A fitted model's guesses for materials that may not exist (not calculations):

We ran ML-r²SCAN+rVV10 on amorphous 56.2In2O3-35.9SnO2-7.8WO3 (mol%) (remark: a learned potential made the glass) and found that its elastic modulus is 108 GPa. When amorphous Nb78Pt19Zr3 oxynitride with 6% N is calculated with ML-r²SCAN+rVV10 (remark: a learned potential made the glass), the elastic modulus is 75 GPa. We ran ML-r²SCAN+rVV10 on amorphous 35.1La2O3-47.3TiO2-17.6HfO2 (mol%) (remark: a learned potential made the glass) and found that its elastic modulus is 97 GPa. We ran ML-r²SCAN+rVV10 on In64Y36 amorphous alloy (ρ = 2.952 g/cm³) (remark: a learned potential made the glass) and found that its elastic modulus is 90 GPa. When Fe45Co36P19 amorphous alloy is calculated with ML-r2SCAN (remark: a learned potential made the glass; the modulus is about 15% above a fully relaxed glass's), the elastic modulus is 157 GPa. We ran ML-r²SCAN+rVV10 on amorphous B59Si26Al10Y5 oxide (remark: a learned potential made the glass) and found that its elastic modulus is 42.9 GPa. We ran ML-r2SCAN on Zr69B14Nb11W6 amorphous alloy (remark: a learned potential made the glass; the modulus is about 15% above a fully relaxed glass's) and found that its elastic modulus is 84 GPa. We ran ML-r²SCAN+rVV10 on amorphous 46.9SiO2-41.8HfO2-9.2TiO2-2La2O3 (mol%) (remark: a learned potential made the glass) and found that its elastic modulus is 90 GPa. When amorphous 47ZnO-28SiO2-21WO3-4SnO2 (mol%) is calculated with ML-r²SCAN+rVV10 (remark: a learned potential made the glass), the elastic modulus is 63 GPa. When amorphous 70.1HfO2-13B2O3-16.9SiO2 (mol%) is calculated with ML-r²SCAN+rVV10 (remark: a learned potential made the glass), the elastic modulus is 111 GPa. When amorphous 62.9ZrO2-14.3Al2O3-22.9SiO2 (mol%) is calculated with ML-r²SCAN+rVV10 (remark: a learned potential made the glass), the elastic modulus is 123 GPa. When a-Si48Au40Fe12 is calculated with ML-r2SCAN (remark: a learned potential made the glass; the modulus is about 15% above a fully relaxed glass's), the elastic modulus is 84 GPa. When a-SrO0.479N0.347 is calculated with ML-r²SCAN+rVV10 (remark: a learned potential made the glass), the elastic modulus is 40.5 GPa. We ran ML-r²SCAN+rVV10 on amorphous 44.8SrO-21.2Sc2O3-33.9ZrO2 (mol%) (remark: a learned potential made the glass) and found that its elastic modulus is 93 GPa. We ran ML-r²SCAN+rVV10 on amorphous 59.9SiO2-27.4Al2O3-12.7HfO2 (mol%) (remark: a learned potential made the glass) and found that its elastic modulus is 95 GPa. When amorphous Si59Y21P15Ba5 oxide is calculated with ML-r²SCAN+rVV10 (remark: a learned potential made the glass), the elastic modulus is 66 GPa. When amorphous Si80Zr11Mg9 oxide is calculated with ML-r²SCAN+rVV10 (remark: a learned potential made the glass), the elastic modulus is 70 GPa. We ran ML-r²SCAN+rVV10 on amorphous Sb22Se69S9 (remark: a learned potential made the glass) and found that its elastic modulus is 16.5 GPa. We ran ML-r²SCAN+rVV10 on amorphous Si83La12Al5 oxynitride with 19% N (remark: a learned potential made the glass) and found that its elastic modulus is 93 GPa. When a-Hf0.41La0.3Zr0.29O0.964N0.591 is calculated with ML-r²SCAN+rVV10 (remark: a learned potential made the glass), the elastic modulus is 119 GPa. We ran ML-r²SCAN+rVV10 on a-P39Ge13S48 (remark: a learned potential made the glass) and found that its elastic modulus is 18.1 GPa. We ran ML-r²SCAN+rVV10 on amorphous Si74Ni26 oxide (remark: a learned potential made the glass) and found that its elastic modulus is 66 GPa. We ran ML-r²SCAN+rVV10 on amorphous 67B2O3-26Al2O3-7Li2O (mol%) (remark: a learned potential made the glass) and found that its elastic modulus is 50.1 GPa. When amorphous Ti81Au19 oxide is calculated with ML-r²SCAN+rVV10 (remark: a learned potential made the glass), the elastic modulus is 106 GPa.